Learned estimates of DFT results for materials that may not exist.

an ML model of a dielectric-dependent hybrid with spin–orbit coupling gives the PbTiO3/Sr0.5Ba0.5TiO3 heterojunction on a (001) PrScO3 substrate (remark: this method failed a lab check) a conduction band discontinuity ΔE_c (positive if higher in Ba0.5Sr0.5TiO3) of 0.06 eV.
an ML model of a dielectric-dependent hybrid with spin–orbit coupling gives β-Al0.5In0.5GaO3/β-Ga2O3 on β-Ga2O3(010) (remark: this method failed a lab check) a conduction band discontinuity ΔE_c (positive if higher in β-Ga2O3) of 0.11 eV.